compound & symmetry & case & theory & remark & result \\
\hline
amorphous As83Sc12Mg5 oxide & - & - & ML-r²SCAN & a learned potential made the glass & formation energy -2.0 eV per atom \\
PbTiO3/Ba0.5Sr0.5TiO3 heterostructure (substrate: K0.5Ag0.5SbO3(001)) & - & - & an ML model of a dielectric-dependent hybrid+SOC & this method failed a lab check & conduction band step from PbTiO3 to Ba0.5Sr0.5TiO3 0.0 eV \\
P6/mmm TaB2(10-12) on I4/m XeIF7(001) & - & - & ML-r2SCAN+rVV10 with HSE06 band edges & this method failed a lab check & electron injection barrier 1.5 eV \\
Sb(0001)–spinel-type MgAl2O4(001) interface & - & - & ML-r2SCAN+rVV10 with HSE06 band edges & - & electron injection barrier 3.8 eV \\
Cu2MgGeTe4 & I-42m, tetragonal & - & ML-r²SCAN & - & average LTC at room temperature excluding isotope scattering, from r2SCAN Boltzmann transport calculations 6 W/(m·K) \\
rock-salt LiH(100) on a cubic TiC(100) substrate & - & - & ML-r2SCAN+rVV10 & this method failed a lab check & interfacial work of separation 1.1 J m⁻² \\
SrAlIrO6 & P-31c, trigonal & - & ML-r²SCAN & - & ωp 0.9 eV \\
HfIr2Cu & P4/mmm, tetragonal & (100) facet & ML-r²SCAN & - & γ_surf 2.6 J m⁻² \\